These notes report only estimates from a machine-learned model of what the named methods would give, not calculations or measurements. Some random noise has been added.

For the complex binding energy for neutral pair from neutral constituents (positive if bound) for a complex of cobalt in an interstitial position and a bromine dopant on a nitrogen site in GaN (gallium mononitride), the surrogate HSE06 value is 0.2 eV.
Note on the Na(Zn)-V(Te) associate in cubic zinc telluride (F-43m, no. 216): complex binding energy for neutral defects (positive = bound) with surrogate HSE06 is about 2.55 eV.
The surrogate HSE06 functional places the binding energy (positive if they attract) (between neutral defects) for Li on Ca's site next to interstitial Al in CaF2 (Fm-3m) at about 8.4 eV.
Evaluating the binding energy (positive if they attract) (between neutral defects) for carbon incorporated on the oxygen sublattice neighboring interstitial silver in cubic Y$_2$O$_3$ with surrogate HSE06 gives about 4.54 eV.
For the E$_{b}$ (neutral defects, positive = bound) of F on As's site next to interstitial H in zinc-blende AlAs (F-43m), surrogate HSE06 yields 2.2 eV.
